Output of a DFT surrogate for possibly hypothetical materials (not calculations):

Task: estimate the ML-r2SCAN+rVV10 result for GaNdCl4 (I41/amd).
Answer: m_h 1.5 m_0

Task: estimate the ML-r2SCAN result for a neutral O vacancy in Fr2GeO4 (C2/m) (O-rich).
Answer: E_f 1.0 eV

Q: What does ML-HSE06 give for InBaP2N5 (P212121)?
A: The predicted band-gap energy is 3.8 eV.

Q: What does ML-r2SCAN+rVV10 give for C10H4Ra2O9 (P4/mmm)?
A: The electron band mass is 3 m_0.